Estimates for ideal, clean interfaces

When P4/mmm TiAl(001) on P63/mmc Mg(0001) is calculated with estimated r²SCAN+rVV10, the work of separation is 2.7 J/m2.

When a DyH2(110) (Fm-3m)/BaBiO3(111) (C2/m) stack is calculated with estimated r²SCAN+rVV10 (remark: this method failed a lab check: work of separation), the work of separation is 3.1 J/m2.

We ran estimated r²SCAN+rVV10 on a K(100) (Im-3m)/Ir(111) (Fm-3m) stack and found that its work of separation is 1.7 J/m2.

We ran estimated r²SCAN+rVV10 on a HfB2(10-11) (P6/mmm)/InAs(111)A (F-43m) stack (remark: this method failed a lab check: work of separation) and found that its work of separation is 1.6 J/m2.

We ran estimated r²SCAN+rVV10 on a NiSb(0001) (P6_3/mmc)/Pd(100) (Fm-3m) stack and found that its work of separation is 3.7 J/m2.

We ran estimated r²SCAN+rVV10 on a TaN(10-10) (P-62m)/MgTiO3(0001) (R-3) stack (remark: this method failed a lab check: work of separation) and found that its work of separation is 2.4 J/m2.

When P63/mmc CuS(0001) on C2/m Y2Si2O7(110) is calculated with estimated r²SCAN+rVV10 (remark: this method failed a lab check: work of separation), the work of separation is 0.7 J/m2.

We ran estimated r²SCAN+rVV10 on a RuAl(110) (Pm-3m)/GeTe(11-20) (R3m) stack (remark: this method failed a lab check: work of separation) and found that its work of separation is 2.8 J/m2.

When Fm-3m NbN(100) on Fd-3m NdPt2(110) is calculated with estimated r²SCAN+rVV10, the work of separation is 2.1 J/m2.

When a RbMnF3(100) (Pm-3m)/Cu2CdGeSe4(001) (I-42m) stack is calculated with estimated r²SCAN+rVV10, the work of separation is 0.5 J/m2.

When a TiRe(110) (Pm-3m)/Ba3SnO(110) (Pm-3m) stack is calculated with estimated r²SCAN+rVV10, the work of separation is 1.6 J/m2.

We ran estimated r²SCAN+rVV10 on a CdTe(100) (F-43m)/CdO(100) (Fm-3m) stack and found that its work of separation is 0.6 J/m2.

We ran estimated r²SCAN+rVV10 on a LuPd(110) (Pm-3m)/PbF2(110) (Fm-3m) stack (remark: this method failed a lab check: work of separation) and found that its work of separation is 1.8 J/m2.

We ran estimated r²SCAN+rVV10 on a Ta2Te3(20-1) (C2/m)/TaB(010) (Cmcm) stack and found that its work of separation is 2 J/m2.

When a Ru5Si3(010) (Pbam)/LaRh(010) (Cmcm) stack is calculated with estimated r²SCAN+rVV10, the work of separation is 3.2 J/m2.

When a CuSe2(010) (Pnnm)/BaSnO3(110) (Pm-3m) stack is calculated with estimated r²SCAN+rVV10 (remark: this method failed a lab check: work of separation), the work of separation is 0.6 J/m2.